These calculated values have been blurred a little, so none is exact

HfSiO4 in I41/amd, No. 141, phosphorus–vacancy defect pair (P_Si–Va_Hf) by approximate HSE (remark: the host may rearrange around P_Si–v_Hf(+2); the host may rearrange around P_Si–v_Hf(+1); P_Si–v_Hf can rearrange into a lower defect) → transition level above valence band (+2/+1) 0.38 eV
wurtzite AlN in P63mc, No. 186, carbon–calcium defect pair (C_N–Ca_Al) by approximate HSE (remark: C_N–Ca_Al(+4) may not be converged) → transition level above valence band (+4/0) 1.24 eV
hexagonal La2O3 in P-3m1, F on O's site next to Si on La's site by approximate HSE → transition level above valence band (+2/0) 4.32 eV
α-GaN, sulfur–vacancy defect pair (S_N–Va_N) by approximate HSE (remark: S_N–v_N(+4) may not be converged; at or just beyond a band edge in HSE06) → transition level above valence band (+4/+2) 0.11 eV
C in Fd-3m, No. 227, germanium–hydrogen defect pair (Ge_C–H_i) by approximate HSE (remark: Ge_C–H_i(0) is lower with its parts further apart) → transition level above valence band (+1/0) 2.13 eV
monoclinic HfO2, strontium–fluorine defect pair (Sr_Hf–F_i) by approximate HSE (remark: Sr_Hf–F_i(0) can rearrange into a lower defect; the host may rearrange around Sr_Hf–F_i(0); Sr_Hf–F_i(-1) can rearrange into a lower defect; the host may rearrange around Sr_Hf–F_i(-1); Sr_Hf–F_i can rearrange into a lower defect) → transition level above valence band (0/-1) 0.38 eV
alpha-Al2O3 in R-3c, No. 167, carbon–nitrogen defect pair (C_O–N_O) by approximate HSE → transition level above valence band (+1/0) 3.07 eV
c-BN, beryllium–vacancy defect pair (Be_B–Va_N) by approximate HSE → transition level above valence band (+1/0) 1.25 eV
diamond cubic Si, substitutional platinum by approximate HSE → transition level above valence band (0/-1) 1.11 eV
MgO in Fm-3m, vacancy of Mg next to interstitial H by approximate HSE → transition level above valence band (-1/-3) 6.26 eV
alpha-quartz GeO2 in P3121, No. 152, sulfur on the oxygen site by approximate HSE → transition level above valence band (+1/0) 1.2 eV
monoclinic ZrO2 in P21/c, Al on Zr's site next to Cl on O's site by approximate HSE (remark: the host may rearrange around Al_Zr–Cl_O(+4)) → transition level above valence band (+4/0) 0.34 eV
4H-SiC, sulfur–nitrogen defect pair (S_C–N_i) by approximate HSE → transition level above valence band (+1/-1) 2.65 eV
cubic Sc2O3 in Ia-3, Al on Sc's site next to Al on Sc's site by approximate HSE → transition level above valence band (0/-1) 5.7 eV
InGaZnO4 in P2/m, No. 10, vacant oxygen site, ordered alloy structure by approximate HSE → transition level above valence band (+2/0) 3.08 eV
HfZrO4 in Pc, No. 7, silicon–tungsten defect pair (Si_Hf–W_Hf), ordered alloy structure by approximate HSE → transition level above valence band (0/-1) 4.21 eV
zinc-blende GaAs, tin–hydrogen defect pair (Sn_Ga–H_i) by approximate HSE → transition level above valence band (+2/0) 0.21 eV
beta-Ga2O3 in C2/m, No. 12, calcium–indium defect pair (Ca_Ga–In_Ga) by approximate HSE → transition level above valence band (0/-1) 0.51 eV
sinoite (Si2N2O), carbon–nitrogen defect pair (C_N–N_O) by approximate HSE → transition level above valence band (+1/0) 0.96 eV
zinc-blende AlAs in F-43m, No. 216, silicon–vacancy defect pair (Si_Al–Va_Al) by approximate HSE (remark: Si_Al–v_Al can rearrange into a lower defect) → transition level above valence band (-1/-2) 0.67 eV